Estimates, from a fitted model

Columns: ML-estimated modulus of rigidity [GPa]; ML-estimated melting point T_m [kelvin]; ML-estimated formation enthalpy [eV/atom]; ML-estimated highest phonon frequency ω_max [THz]
Ni₄Sb₁₀.₄Sn₁.₆, 40 927 -0.19 6.73
CuAsRh, 46 1246 -0.33 7.87
calcium bisulfide [P-3m1, no. 164], 12 856 -1.10 87.1
gadolinium bismuth oxide (Gd₂Bi₈O₁₅) [P2/c, no. 13], 37 1398 -1.74 18.3
CsNa₂Ta₂ICl₁₂, 5.8 669 -1.67 11.5
Cr4Ga17S, 54 936 -0.18 10.3
Co₇NiRh₁₆ intermetallic, 110 1714 0.03 7.45
Mn0.98Mg0.01Ca0.01C0.95Ti0.05O3, 46 1288 -1.88 43.1
Ti₃Si₀.₂₅Ge₀.₇₅C₂ [P6₃/mmc, no. 194], 130 2473 -0.90 20.5
aluminum germanide (Al₄Ge), 34 802 -0.04 9.59
tantalum vanadium chromium oxide (TaVCr₂O₈), 80 2005 -2.59 27.2
iron germanide (Fe₆Ge₅), 64 1194 -0.11 9.26
EuAlFe4, 51 1414 -0.12 10.2
Ti₄NiH₆O₆, 62 1223 -1.76 48.0
Zr₂TeC [P6₃/mmc, no. 194], 80 2576 -1.14 15.6
holmium iron germanide (HoFe₆Ge₆), 80 1423 -0.28 9.84
strontium terbium gallium oxide (SrTb₂Ga₂O₇), 77 1903 -3.14 21.8
potassium tantalum oxide (K₃Ta₅O₁₄), 67 1886 -2.96 28.6
Sc₂Mn₃Ge₃O₁₂ [Ia-3d, no. 230], 70 1787 -2.54 24.9
Co2AlIn, 78 1523 -0.25 10.3
hafnium bismuth selenide (Hf₂Bi₂Se₇), 20 1327 -0.92 6.50
Zr₃V₂ intermetallic, 23 1534 -0.05 7.77
Ni₂Ge₀.₂Al₂.₈, 90 1587 -0.58 11.4
terbium tantalum carbide (Tb₀.₀₁Ta₀.₉₉C₀.₉₈), 220 4101 -0.74 17.9
SrBa₂TeO₆, 50 2292 -2.66 22.3
sodium copper telluride (NaCu₃Te₂) [C2/m, no. 12], 15 1030 -0.37 6.15
Co₆FeSiO₄ [P6₃/mmc, no. 194], 66 1530 -1.11 18.2
K6Pd2S5, 12 997 -1.13 11.4
Sr4Ta2O9, 50 2226 -3.29 24.4
sodium manganese fluoride (Na₂MnF₆) [P6₃mc, no. 186], 16 790 -2.81 18.9
TiNbCu intermetallic [P6₃/mmc, no. 194], 53 1432 -0.08 8.58
FTiV, 67 1771 -1.65 12.3